Estimates for ideal, clean interfaces

{"compound": "Cmcm ScGe(010) on P63/mmc Ti(0001)", "method": "estimated r2SCAN+rVV10", "interfacial work of separation [J/m2]": 2.77}
{"compound": "Fd-3m LaPt2(100)/I4_1md NbAs(001)", "method": "estimated r2SCAN+rVV10", "interfacial work of separation [J/m2]": 3.35}
{"compound": "I4/mcm Ni2B(101) on P63/mmc PdTe(10-10)", "method": "estimated r2SCAN+rVV10", "interfacial work of separation [J/m2]": 2.2}
{"compound": "I-42m V3S(100)/Fm-3m TaC(100)", "method": "estimated r2SCAN+rVV10", "interfacial work of separation [J/m2]": 2.93}